{"compound": "Ba₆TeSe₃S₂", "space_group": "C2/m, monoclinic", "method": "ML-r2SCAN+rVV10", "electron effective mass m* [m_0]": 0.43}